ML-DFT (r2SCAN) predicts that amorphous Si21.6Al10Y6.9O47.3N14.1 (remark: a learned potential made the glass) has an energy of formation per atom of -2.64 eV atom⁻¹.
ML-DFT (r2SCAN) predicts that amorphous Si96Al4 oxynitride with 16% N (remark: a learned potential made the glass) has an energy of formation per atom of -2.55 eV atom⁻¹.
ML-r2SCAN+U predicts that AsMoO5 (space group No. 85) has an effective mass of holes of 9.3 m₀.
ML-RPBE predicts that a (110)-oriented Ag7Mn surface (space group No. 225) has an Ead of C using RPBE of 3.78 eV.
ML-r2SCAN+rVV10 gives Ag2Sb3Te3Se2 (space group I4/mmm) an ωp of 4.37 eV.
ML-DFT (r2SCAN) predicts that BiNb5 (space group No. 12) has an estimated energy gap of 0.00 eV.
ML-DFT (r2SCAN) gives crystalline AlRu on amorphous SiO2 (remark: a learned potential made the glass) a work per unit area to separate the interface without relaxation of 1.12 J m⁻².
ML-r2SCAN+rVV10 gives Fm-3m CaSe(100)/Pna2_1 BeSiN2(010) (remark: this method failed a lab check) a work of separation of 0.81 J m⁻².
ML-r2SCAN+U gives AuTi2O6 (space group P1) an estimated energy gap of 0.59 eV.
ML-DFT (r2SCAN) gives the (211) surface of Zr2N2Se (space group I4/mmm) a surface energy of 1.13 J m⁻².
ML-r2SCAN+rVV10 gives Fm-3m Ac(111)/P2_1/c La2Si2O7(001) (remark: this method failed a lab check) a work of separation of 1.29 J m⁻².
ML-r2SCAN with HSE06's shift gives amorphous Y-Ta-Si-Pb-O (cation ratio Y:Ta:Si:Pb = 39:36:18:7) (remark: a learned potential made the glass; this method failed a lab check) an estimated Tauc bandgap Eg of 4.84 eV.
ML-DFT (r2SCAN) gives PdBi3 (space group C2/c) a shear modulus G of 13.3 GPa.
ML-DFT (r2SCAN) predicts that AlO8ScYb2 (space group No. 65) has an ωp of 1.16 eV.
ML-r2SCAN+rVV10 gives a single H ↔ N site swap in C12H13BN8 (space group No. 4) (charge: 0) a close anti-site pair energy of 0.57 eV.
ML-hybrid DFT (HSE06) predicts that the (110) surface of ZnScAlO4 (space group Cmcm) (from the bulk band edges) has an ionization potential (IP) of 6.82 eV.
ML-DFT (r2SCAN) predicts that a neutral missing Mn atom (Va_Mn) in Ir2MnV (space group No. 123) (Mn-rich growth conditions) has a defect formation enthalpy ΔHf of 2.68 eV.
ML-DFT (r2SCAN) predicts that amorphous Si20.6B19.8O37.6N22.1 (remark: a learned potential made the glass) has an ε(0) of 4.63.
ML-DFT (r2SCAN) gives BiMo3NaO17Si3 (space group No. 156) (remark: without LO-TO splitting) a maximum zone-center phonon frequency (no LO-TO splitting) of 1096 1/cm.
ML-r2SCAN+rVV10 predicts that a (001)-oriented InTe2Y surface (space group No. 10) has a surface energy of 0.23 J m⁻².
an ML model of a dielectric-dependent hybrid with spin–orbit coupling gives a SrHfO3/YLuO3 heterostructure grown on SrHf0.5Sn0.5O3(001) (remark: this method failed a lab check) a band offset VBM(SrHfO3) − VBM(YLuO3) of -0.96 eV.
ML-r2SCAN+rVV10 predicts that BeI4NaRb (space group No. 11) has a ΔEf of -1.22 eV atom⁻¹.
ML-DFT (r2SCAN) gives LiN4WYZn (space group No. 82) a low-frequency dielectric constant of 15.3.
ML-DFT (r2SCAN) predicts that a (001)-oriented GaMg2Rh4Ti surface (space group No. 123) has a work function φ of 3.79 eV.
ML-r2SCAN+rVV10 gives Cmc2_1 Rb2S3(110)/Pa-3 MgSe2(100) (remark: this method failed a lab check) a work of separation of 0.40 J m⁻².
ML-hybrid DFT (HSE06) predicts that H6IrMgNa (space group No. 2) has an estimated energy gap of 4.60 eV.
ML-HSE06 with spin–orbit coupling predicts that an AlGaSb (50% Al)/AlGaAs (6.25% Al) heterostructure grown on InAs(110) (remark: this method failed a lab check) has a band offset VBM(Al0.5Ga0.5Sb) − VBM(Al0.0625Ga0.9375As) of 0.20 eV.
ML-r2SCAN+rVV10 predicts that Cmcm VB(111) on P63/mcm Ta5N6(10-10) (remark: this method failed a lab check) has a work of separation of 4.42 J m⁻².
ML-hybrid DFT (HSE06) gives amorphous silicon-arsenic-tellurium-selenium (20 at.% Si, 33 at.% As, 41 at.% Te and 6 at.% Se) (remark: a learned potential made the glass) an estimated energy gap excluding band tails of 1.68 eV.
ML-DFT (r2SCAN) predicts that AsCuV (space group No. 62) has an ωp of 1.49 eV.
ML-DFT (r2SCAN) predicts that Fe6Lu10Sc12Zn7 (space group No. 1) has an ωp of 1.37 eV.
ML-HSE06 with spin–orbit coupling predicts that an AlGaAs (50% Al)/MgS heterostructure grown on GaAs(001) (remark: this method failed a lab check) has a band offset CBM(MgS) − CBM(Al0.5Ga0.5As) of 0.02 eV.